Estimates, from a fitted model

# ML-estimated elastic stiffness constant C13 [gigapascals]; ML-estimated compression modulus [GPa]; ML-estimated volume per atom [Å³]
As3 Ba5 F1: 22, 35.5, 33.1
Br<sub>0.99</sub>Cl<sub>0.01</sub>: 6.7, 7.7, 33.6
Er3Cu6Fe6C4: 90, 143, 12.71
Sr(HO)2: 10, 31.8, 11.96
Cs1 Ge3: 14, 23.2, 30.8
F2: 2.7, 4.01, 15.15
Tm4Cr4GeC7: 100, 173, 12.49
LaMg5Rh: 33, 52, 22.9
Hf<sub>0.01</sub>Zr<sub>0.99</sub>: 66, 94, 23.3
Al5Pd: 59, 104, 16.49
Cr1 Ge2: 59, 118, 14.39
Co10Ni11: 140, 191, 10.93
Cs3N: 4.8, 10.3, 43.8
Ba6 F8 Mg1 Te3: 35, 48.6, 23.9
FeF<sub>1.99</sub>Br<sub>0.01</sub>: 90, 102, 12.20
GdCr2ClO4: 75, 104, 13.41
Cs2 H2 Hg1 O3: 14, 20.4, 19.94
SiBi<sub>0.6</sub>C<sub>0.4</sub>: 32, 63, 20.3
Fe0.16Co1.84O3: 140, 210, 9.27
B1 Pt5: 200, 258, 13.93